Estimated by a model fitted to DFT

ML-HSE06 predicts that the 1NN complex of Y substituting for Hf with W at a site normally held by Hf in HfO2 (Pca21) (remark: shallow levels aren't counted) has a ε(-4/-5) − E_V of 5.52 eV.
estimated r2SCAN predicts that the +4 state of Ti_i in SiC (P63mc) (4H) has an activation energy for migration of 2.36 eV.